Surrogate-model predictions

ML-r2SCAN gives Zr4RuIr3 in I4/mmm a ΔH_f of -0.82 eV per atom.
ML-r2SCAN gives P4 Rh6 Sr1 Zn3 Zr1 in Pmmm a ΔH_f of -0.83 eV per atom.
ML-r2SCAN gives Y6GeTe5 in P-3m1 a ΔH_f of -1.54 eV per atom.
ML-PBEsol gives C3 In2 Ti5 in R-3m a ΔH_f of -0.81 eV per atom.